- Al3Li3MnO7 (P21): ML-r2SCAN+U hole mass 20.8 m_e
- TiSe(10-10) [P63/mmc]/Si(110) [Fd-3m] junction: ML-r2SCAN+rVV10 (remark: this method failed a lab check) work of separation 1.61 J/m²
- InPt2Sr2 (Immm): ML-DFT-r2SCAN predicted band gap 0.00 eV
- C12H30N8O6Pt (P-1): ML-DFT-r2SCAN (remark: without LO-TO splitting) highest zone-center phonon frequency 3528 cm⁻¹
- HfO5Y2 (Immm): ML-DFT-r2SCAN formation energy -3.75 eV per atom
- crystalline ReTa on amorphous Al2O3: ML-DFT-r2SCAN (remark: a learned potential made the glass; this method failed a lab check) effective work function 4.21 eV
- As3Ge2La6Pu (C2/m): ML-r2SCAN+rVV10 predicted band gap 0.00 eV
- interface of La0.5Y0.5ScO3 with BaSn0.25Ti0.75O3 on BaSnO3(001): an ML model of a dielectric-dependent hybrid+SOC (remark: this method failed a lab check) electron barrier from the first layer into the second -2.63 eV
- a-Al46La33Ti21: ML-DFT-r2SCAN (remark: a learned potential made the glass) formation energy -0.18 eV/atom
- Y3ScO6 (R-3), Cl on O's site: ML-DFT-HSE06 (remark: further charges may be stable) transition level above valence band (0/-1) 5.69 eV
- As4PtZr4 (C2/m): ML-DFT-r2SCAN resistivity at 300 K 70 μΩ cm
- AlN(000-1)/RuAl interface: ML-r2SCAN with HSE06 band edges (remark: this method failed a lab check) electron barrier 2.84 eV
- melt-quenched amorphous Te60Ge36Ga4: an ML model of a learned potential density 5.36 g/cm³
- amorphous Ga43Zn35Al22 oxide: ML-DFT-r2SCAN (remark: a learned potential made the glass) static dielectric constant 10.9
- InTc (P4/nmm): ML-r2SCAN+rVV10 predicted band gap 0.00 eV
- W2Tc2O13 (C2), (201) surface: an ML model of the study of adsorption in HSE06+D4 (starting from r2SCAN's structures) adsorption energy of OH by HSE06+D4 2.15 eV
- SnGa2Se4 in bilayer form: ML-r2SCAN+rVV10 (remark: this method failed a lab check) work of separation 0.307 J/m²
- amorphous Sb8Ge10S45Ti37: ML-r2SCAN with HSE06's shift (remark: a learned potential made the glass; this method failed a lab check) predicted Tauc gap 1.93 eV
- K3NdS6U2 (C2/m): ML-r2SCAN+rVV10 formation energy -1.93 eV per atom
- STi3Y (Pm-3m), (100)-oriented surface: ML-BEEF-vdW, on RPBE's structures adsorption energy of H by BEEF-vdW -0.86 eV
- BaO2H2(001) [P21/c] contacted by TaTe2(20-1) [C2/m]: ML-r2SCAN+rVV10 with HSE06 band edges (remark: this method failed a lab check) electron barrier 5.05 eV
- F4Ni (P42/mnm): ML-r2SCAN+U+rVV10 and HSE06 electronic permittivity 3.24
- Co2HfTa (P4/mmm): ML-DFT-r2SCAN plasma frequency 4.07 eV
- melt-quenched amorphous GeO2-SiO2-Ta2O5 (molar ratio 64.9:28.7:6.4): ML-r2SCAN+rVV10 (remark: a learned potential made the glass) formation energy -2.22 eV/atom